Approximate values from a learned model

Formula & Symmetry & Functional & Result \\
\hline
Mg3Rh5 & Cmmm & ML-r²SCAN & DOS at the Fermi level (SOC included) 0.8 per eV per atom \\
Ca$_{2}$Mn$_{2}$As$_{2}$S & I4/mmm & ML-r2SCAN+rVV10 shifted to the HSE06 gap & photon energy hν at the 1 per micron onset of direct absorption 1.7 eV \\
Sr$_{2}$GaLa$_{7}$N$_{2}$ & I4/mmm & ML-r2SCAN+rVV10 & bulk modulus 41 GPa \\
Au$_{4}$Cu$_{3}$Sc$_{2}$Hf$_{3}$ & R3m & ML-r²SCAN & volume 18 Å3/atom \\
Tm4Al3Ga8W3 & P-6m2 & ML-r²SCAN & interconnect figure of merit ρλ 31 ×10⁻¹⁶ Ω m² \\
RhRu$_{3}$Y$_{4}$ & Pmmm & ML-r²SCAN & optical dielectric constant (imaginary part, 633 nm) 12 \\
RuAl(110)–HfC(110) (rock salt structure) interface & - & ML-r2SCAN+rVV10 & film–substrate separation 1.8 Å \\
NbRhCa$_{2}$O$_{6}$ & P$\bar{1}$ & ML-r2SCAN+U & elastic tensor component C$_{66}$ 91 GPa \\